Learned estimates of DFT results for materials that may not exist:

tetragonal Mg2SnSiP4 (space group I-4), Li-for-Mg substitution (LiMg) by ML-r2SCAN with HSE06 band edges (remark: further charges may be stable) -> trap level Et − Ev (-1/0) 0.27 eV